Machine-learning estimates, not calculations

crystal; theory; remark; result
F-43m ScPdSb(100) on P42/mnm MgF2(110); ML-estimated r2SCAN+rVV10; -; ideal work of separation (W_sep) 0.68 J/m^2
SrTe(100) [Fm3̄m]/GaBO₃(101̄1) [R3̄c]; ML-estimated r2SCAN+rVV10; -; ideal work of separation (W_sep) 1.05 J/m^2
Ag(111) on WO3(001) (monoclinic tungsten trioxide structure); ML-estimated r2SCAN+rVV10; this method failed a lab check: a work of adhesion's change between two substrates; separation work 0.66 J/m^2
I-42d CdSnP2(110) on P21/c As2Se3(010); ML-estimated r2SCAN+rVV10; -; ideal work of separation (W_sep) 0.38 J/m^2
Fm-3m TiN(100) on Pm-3m Ti3AlN(100); ML-estimated r2SCAN+rVV10; -; ideal work of separation (W_sep) 4.03 J/m^2
Fd-3m Si(110) on I4/mmm BaO2(001); ML-estimated r2SCAN+rVV10; -; ideal work of separation (W_sep) 3.44 J/m^2
NiS(112̄0) [R3m]/K₂SnCl₆(110) [Fm3̄m]; ML-estimated r2SCAN+rVV10; this method failed a lab check: work of separation; ideal work of separation (W_sep) 0.22 J/m^2
NbN(101̄0) [P6̄m2]/CuScO₂(112̄0) [P6₃/mmc]; ML-estimated r2SCAN+rVV10; this method failed a lab check: work of separation; ideal work of separation (W_sep) 0.97 J/m^2
P-3m1 SrMg2N2(0001) on Fm-3m ThO2(111); ML-estimated r2SCAN+rVV10; -; ideal work of separation (W_sep) 0.82 J/m^2
Pm-3m AuZn(110) on Fm-3m Cu(100); ML-estimated r2SCAN+rVV10; -; ideal work of separation (W_sep) 3.04 J/m^2
HfO₂(111) [Fm3̄m]/MnTe(0001) [P6₃/mmc]; ML-estimated r2SCAN+rVV10; -; ideal work of separation (W_sep) 0.27 J/m^2
LaAlO₃(112̄0)/Li(110) interface; ML-estimated r2SCAN+rVV10; this method failed a lab check: a work of adhesion's change between two substrates; separation work 1.31 J/m^2
MoGe₂(001) [Pnma]/Ir₄Si₅(001) [P2₁/m]; ML-estimated r2SCAN+rVV10; -; ideal work of separation (W_sep) 4.03 J/m^2
Ta₂C(101̄0) [P3̄m1]/W₅Si₃(100) [I4/mcm]; ML-estimated r2SCAN+rVV10; -; ideal work of separation (W_sep) 4.09 J/m^2
P4/mmm TiAlN2(001) [rock salt (100)] on Ima2 Sr2In2O5(100); ML-estimated r2SCAN+rVV10; this method failed a lab check: work of separation; ideal work of separation (W_sep) 3.49 J/m^2
I4/mcm W5Si3(101) on I4/mmm NbPd3(112); ML-estimated r2SCAN+rVV10; -; ideal work of separation (W_sep) 4.23 J/m^2
Co₂FeAl(110) [Fm3̄m]/CaHBr(001) [P4/nmm]; ML-estimated r2SCAN+rVV10; this method failed a lab check: work of separation; ideal work of separation (W_sep) 0.22 J/m^2
Fm-3m Co2MnGa(100) on R-3m Bi(0001); ML-estimated r2SCAN+rVV10; -; ideal work of separation (W_sep) 1.59 J/m^2
NiGe(001) [Pnma]/NbPd₃(001) [I4/mmm]; ML-estimated r2SCAN+rVV10; -; ideal work of separation (W_sep) 3.45 J/m^2
BaGeF₆(101̄0) [R3̄m]/Rb₂PbCl₆(100) [Fm3̄m]; ML-estimated r2SCAN+rVV10; -; ideal work of separation (W_sep) 0.42 J/m^2
ScNi₂(111) [Fd3̄m]/NbAu₂(101̄0) [P6/mmm]; ML-estimated r2SCAN+rVV10; -; ideal work of separation (W_sep) 4.54 J/m^2
MoO₂(100) [P4₂/mnm]/HfS₂(0001) [P3̄m1]; ML-estimated r2SCAN+rVV10; this method failed a lab check: work of separation; ideal work of separation (W_sep) 0.21 J/m^2
MgPd(110) [Pm3̄m]/PtSi(100) [Pnma]; ML-estimated r2SCAN+rVV10; -; ideal work of separation (W_sep) 2.72 J/m^2
Pm-3m YPd3(110) on I4/mcm Ir3Si(001); ML-estimated r2SCAN+rVV10; -; ideal work of separation (W_sep) 3.79 J/m^2
Ru(0001) [P6₃/mmc]/Si(100) [Fd3̄m]; ML-estimated r2SCAN+rVV10; this method failed a lab check: work of separation; ideal work of separation (W_sep) 3.64 J/m^2
P4132 Mo3Al2C(110) on P4/mcc TaTe4(100); ML-estimated r2SCAN+rVV10; -; ideal work of separation (W_sep) 1.56 J/m^2
Ag(111) on In2O3(11−20) (corundum structure); ML-estimated r2SCAN+rVV10; this method failed a lab check: a work of adhesion's change between two substrates; separation work 1.08 J/m^2
NaN₃(011̄2) [R3̄m]/SrO(100) [Fm3̄m]; ML-estimated r2SCAN+rVV10; -; ideal work of separation (W_sep) 0.47 J/m^2
Li₂O(110)/Mg(0001) interface; ML-estimated r2SCAN+rVV10; this method failed a lab check: a work of adhesion's change between two substrates; separation work 0.77 J/m^2
P6/mmm LaGa2(0001) on Fd-3m LaRu2(111); ML-estimated r2SCAN+rVV10; -; ideal work of separation (W_sep) 2.89 J/m^2
TiTe₂(0001) [P3̄m1]/MoO₂(101) [P4₂/mnm]; ML-estimated r2SCAN+rVV10; -; ideal work of separation (W_sep) 0.69 J/m^2
P6/mmm YB2(10-10) on F-43m GaP(111)A; ML-estimated r2SCAN+rVV10; this method failed a lab check: work of separation; ideal work of separation (W_sep) 2.86 J/m^2